Properties predicted by machine learning for real and hypothetical materials (not simulated directly).

[ML-DFT-r2SCAN] ScW2Mo in P3m1, (11-20) surface: workfunction = 4.26 eV
[ML-DFT-r2SCAN] TiCuRuSi in P312: bulk modulus B_0 = 201 GPa
[ML-HSE06+SOC] In0.75Al0.25As0.5625P0.4375/In0.75Al0.25As0.75P0.25 interface grown on InP(001) (remark: this method failed a lab check): valence band lineup (first layer measured from the second layer) = -0.10 eV
[ML-r²SCAN, quasi-harmonic to first order] olivine LiInGeO4: mean linear thermal expansion coefficient at 300 K from r2SCAN = 12.4 ppm/K
[ML-r²SCAN+rVV10] CsLi2As in I41/amd, no. 141, (301)-oriented surface: ionization energy = 2.56 eV
[ML-r²SCAN+rVV10 with HSE06 band edges] CuAu(101)–Sr-terminated orthorhombic perovskite-type SrHfO3(101) interface: Schottky barrier to the conduction band = 2.98 eV
[ML-DFT-HSE06] FrCsTe in Fm-3m, no. 225, Cs vacancy (V(Cs)) (remark: further charges may be stable): charge-state transition level (+1/0) referenced to the VBM = 0.26 eV
[ML-HSE06+SOC] InxAl1−xP (x = 0.5)/AlxGa1−xAs (x = 0.625) interface grown on GaAs(001) (remark: this method failed a lab check): conduction band lineup (second layer measured from the first layer) = 0.20 eV